Calculated results with some random noise added

* alpha-quartz SiO2 (space group P3221), Li at an interstitial site directly beside substitutional Mg on the Si site: approximate HSE06 binding energy associated with Mg_Si(-2) + Li_i(+1) → Mg_Si–Li_i(-1) 3.06 eV
* α-Al2O3, F_O-H_i pair: approximate HSE06 complex binding energy for total charge -2 0.38 eV
* monoclinic HfO2, S_O-F_i complex: approximate HSE06 (remark: S_O–F_i(+6) can rearrange into a lower defect; S_O–F_i(+6) may not be converged; S_O–F_i can rearrange into a lower defect; the host may rearrange around S_O(+6); S_O(+6) may not be converged; the host may rearrange around F_i(0); F_i can rearrange into a lower defect) binding energy of the complex formed via S_O(+6) + F_i(0) → S_O–F_i(+6) 1.72 eV
* α-SnO (space group P4/nmm), Na occupying one Sn site adjacent to the Sn vacancy: approximate HSE06 complex binding energy with E_F at the valence band's top -0.29 eV
* cubic BAs, Be at a site normally held by B with Be at a site normally held by B as its nearest neighbour: approximate HSE06 E_B (neutral) 0.03 eV
* 4H-SiC, Al_Si-Al_Si pair: approximate HSE06 neutral binding energy -0.06 eV
* wurtzite ZnO (space group P63mc), Mg on Zn's site next to N on O's site: approximate HSE06 Fermi-level-dependent binding energy at the conduction band's bottom -0.31 eV
* rutile GeO2 (space group P42/mnm), substitutional As on the Ge site as a nearest neighbour of the Ga-on-Ge substitution: approximate HSE06 binding energy (positive if they attract) (between neutral defects) 3.88 eV
* monoclinic Ga2O3, nearest-neighbour pair of a single In atom replacing Ga and substitutional C on the O site: approximate HSE06 binding energy (positive if they attract) (C_O(-2) + In_Ga(0) → C_O–In_Ga(-2)) -0.08 eV
* cubic Y2O3 (space group Ia-3), Al on Y's site next to Ge on Y's site: approximate HSE06 (remark: some electrons of Al_Y–Ge_Y(-5) may be the host's own; Al_Y–Ge_Y(-5) may not be converged; some electrons of Ge_Y(-3) may be the host's own) fixed-charge binding energy for Al_Y(-1) + Ge_Y(-3) + e⁻ → Al_Y–Ge_Y(-5) 0.3 eV
* rutile SnO2 (space group P42/mnm), Ga on the Sn sublattice with a single Zn atom replacing Sn as its nearest neighbour: approximate HSE06 (remark: the host may rearrange around Ga_Sn–Zn_Sn(0)) binding energy for all-neutral constituents 1.91 eV
* C (space group Fd-3m), B_C substitutional defect as a nearest neighbour of an interstitial H atom: approximate HSE06 complex binding energy, B_C(-1) + H_i(0) → B_C–H_i(-1) -0.28 eV
* Hf0.5Zr0.5O2 in hafnia's polar orthorhombic form, with Hf and Zr in alternate (001) planes, nearest-neighbor pair of substitutional Sr on the Hf sublattice and substitutional Mg on the Hf sublattice: approximate HSE06 (remark: the host may rearrange around Mg_Hf(0)) neutral-state association energy 0.99 eV
* diamond cubic Si (space group Fd-3m), first-neighbour pair formed by the Al_Si substitutional defect and one Na atom in an interstitial position: approximate HSE06 binding energy, neutral complex from neutral partners 1.64 eV
* wurtzite AlN, O_N-N_i pair: approximate HSE06 binding energy for all-neutral constituents 3.47 eV
* zinc-blende GaAs, C on As's site next to Se on As's site: approximate HSE06 neutral-state association energy 2.08 eV
* h-BN (space group P63/mmc), substitutional Be on the B site immediately neighbouring a vacancy left by a missing B atom: approximate HSE06 (remark: Be_B–v_B(-3) may not be converged; Be_B–v_B can rearrange into a lower defect; v_B can rearrange into a lower defect) defect-pair binding energy for Be_B(-1) + v_B(-2) → Be_B–v_B(-3) -1.03 eV
* wurtzite GaN (space group P63mc), nearest-neighbour configuration of Mn occupying one Ga site and Li occupying one Ga site: approximate HSE06 energy lowering upon pairing, Li_Ga(0) + Mn_Ga(+1) → Li_Ga–Mn_Ga(+1) 1.02 eV
* Ge-I, Ga on the Ge sublattice and N substituting for Ge on neighbouring sites: approximate HSE06 binding energy when E_F lies at the conduction band's bottom 0.43 eV
* bixbyite In2O3, Zn substituting for In paired with the Zn_In substitutional defect at nearest-neighbour distance: approximate HSE06 (remark: the host may rearrange around Zn_In–Zn_In(+1); the host may rearrange around Zn_In(+1)) fixed-charge binding energy (q = +1) 1.14 eV
* fluorite CaF2, substitutional O on the F site in the first coordination shell of the F interstitial: approximate HSE06 binding energy of the neutral pair 2.07 eV
* baddeleyite (ZrO2), complex of Nb on the Zr sublattice and Ga at a site normally held by Zr at nearest-neighbour separation: approximate HSE06 binding energy (positive if they attract) (between neutral defects) 2.91 eV
* anatase TiO2, complex of F on the O site and a Nb_Ti substitution: approximate HSE06 binding energy with pair and constituents neutral -0.54 eV
* 2H-WSe2 (space group P63/mmc), Cl_Se-Re_W complex: approximate HSE06 (remark: the donor level of Re_W is probably too deep) binding energy (positive if they attract) (Cl_Se(0) + Re_W(0) → Cl_Se–Re_W(0)) 0.14 eV
* zinc-blende InP (space group F-43m), Si substituting for In paired with a vacant In site: approximate HSE06 (remark: Si_In–v_In can rearrange into a lower defect; v_In can rearrange into a lower defect) binding energy (positive if they attract) (Si_In(+1) + v_In(-2) → Si_In–v_In(-1)) 0.78 eV
* A-La2O3, Zr_La-H_i pair: approximate HSE06 (remark: a level of Zr_La(0) may be missing) neutral-state association energy 3.62 eV
* β-Si3N4 (space group P63/m), vacancy on the N sublattice and the V_Si defect on neighbouring sites: approximate HSE06 (remark: v_Si can rearrange into a lower defect) reaction energy gain for v_N(-1) + v_Si(-2) → v_N–v_Si(-3) 5.13 eV
* bixbyite Sc2O3, nearest-neighbour configuration of Mg at a site normally held by Sc and a single Si atom replacing Sc: approximate HSE06 binding energy for Mg_Sc(-1) + Si_Sc(+1) → Mg_Sc–Si_Sc(0) 0.79 eV